Estimates, from a fitted model

ML-estimated band-gap energy [eV]:
RbMn2NbO7 is 1.96
Lu<sub>0.41</sub>Pr<sub>0.59</sub>AsO<sub>4</sub> is 5.22
H<sub>7</sub>Se<sub>2</sub>Si<sub>2</sub>Tl is 3.07
Tl<sub>2</sub>SeCl<sub>6</sub> is 2.52
BaSmB2H3O7 is 5.73
Cs<sub>0.24</sub>K<sub>0.76</sub>InTe<sub>2</sub>O<sub>6</sub> is 3.96
CrPb<sub>0.94</sub>W<sub>0.06</sub>O<sub>4</sub> is 2.33
Ga3SiNaSe7 is 2.85
LiGa<sub>0.2</sub>In<sub>0.8</sub>Te<sub>2</sub> is 1.78
In1.99Cu0.01S2.99 is 2.08
SrNd2Mo4O16 is 3.54
B<sub>3</sub>N is 3.00
TbKSe<sub>2</sub> is 3.02
BaSiEuTe<sub>4</sub> is 1.51
Eu<sub>2</sub>TiAl<sub>2</sub>S<sub>8</sub> is 1.25
KCl<sub>0.94</sub>I<sub>0.06</sub> is 7.81